Estimated by a model fitted to DFT

Compound & Functional & Remark & Work per unit area to separate the interface into two free surfaces [J/m2] \\
\hline
I4/mmm VNi3(101) on F-43m GaP(110) & ML-r2SCAN+rVV10 & this method failed a lab check: work of separation & 3.4 \\
Na(111) [Im-3m]/HfO$_2$(111) [Fm-3m] & ML-r2SCAN+rVV10 & this method failed a lab check: work of separation & 0.6 \\
Cu(111) [Fm-3m]/NdPt$_2$(111) [Fd-3m] & ML-r2SCAN+rVV10 & - & 2.9 \\
TiSi$_2$(010) [Cmcm]/CuMnAs(100) [P4/nmm] & ML-r2SCAN+rVV10 & - & 2.6 \\